KCsS5 (Cm) was studied in ML-r2SCAN+rVV10, where its effective mass of a hole (m*h) equals 2.10 m₀. VCeO6 (I4/mmm) was studied in ML-r²SCAN, where its effective mass of a hole (m*h) equals 2.03 m₀. Within ML-r²SCAN, silver palladium fluoride (Ag2PdF4) (No. 139) is found to have an effective mass of a hole (m*h) of 3.03 m₀. Within ML-r2SCAN+rVV10, C12H17BO4S (P-1) is found to have an effective mass of a hole (m*h) of 8.5 m₀.